Machine-learning estimates, not calculations

Q: What does ML-HSE06 give for a Na interstitial beside a vacant Si site in c-Si?
A: The binding energy evaluated at mid-gap is 0.87 eV.

Task: estimate the ML-HSE06 result for a Ni atom at an interstitial site beside a Mg atom occupying a Si site in 4H-SiC.
Answer: complex binding energy for total charge -1 1.62 eV